Estimated by a model fitted to DFT

{"compound": "monoclinic ZrO2", "space_group": "P21/c", "system": "P atom occupying a Zr lattice site complexed with an In atom occupying a Zr lattice site", "method": "ML-hybrid DFT (HSE06)", "association energy (positive means attraction) for neutral pair from neutral constituents [eV]": 4.24}
{"compound": "beta-Ga2O3", "space_group": "C2/m", "system": "Cl atom occupying an O lattice site complexed with an As atom occupying an O lattice site", "method": "estimated hybrid DFT (HSE06)", "association energy (positive means attraction) for As_O (q = 0) + Cl_O (q = +1) -> (As_O–Cl_O) (q = +1) [eV]": 0.16}
{"compound": "GaN", "system": "Y atom occupying a Ga lattice site complexed with an As atom occupying a N lattice site", "method": "estimated hybrid DFT (HSE06)", "remark": "shallow levels aren't counted", "charge-state transition level (2+/+) referenced to the VBM [eV]": 0.12}
{"compound": "tetragonal TiO2", "space_group": "P42/mnm", "system": "Fe_i diffusion, rutile, +1 charge state", "method": "ML-predicted hybrid DFT (HSE06)", "migration barrier [eV]": 0.55}
{"compound": "rhombohedral perovskite LaAlO3", "system": "Ni atom occupying a La lattice site complexed with a Ga atom occupying an O lattice site", "method": "ML-estimated hybrid DFT (HSE06)", "remark": "shallow levels aren't counted", "charge-state transition level (-/2-) referenced to the VBM [eV]": 3.43}
{"compound": "o-HfO2", "space_group": "Pca21", "system": "Sc atom occupying a Hf lattice site complexed with a Re atom occupying a Hf lattice site", "method": "ML-estimated hybrid DFT (HSE06)", "association energy (positive means attraction) for Re_Hf (q = +2) + Sc_Hf (q = -1) -> (Re_Hf–Sc_Hf) (q = +1) [eV]": 0.45}
{"compound": "α-Al2O3", "space_group": "R-3c", "system": "Al vacancy complexed with a P atom occupying an Al lattice site", "method": "surrogate hybrid DFT (HSE06)", "remark": "shallow levels aren't counted", "charge-state transition level (0/-) under the CBM [eV]": 6.82}
{"compound": "LiTaO3", "space_group": "R3c", "system": "Au migration by the interstitial mechanism, rhombohedral, charge +1", "method": "ML-predicted DFT (r2SCAN)", "migration barrier [eV]": 0.88}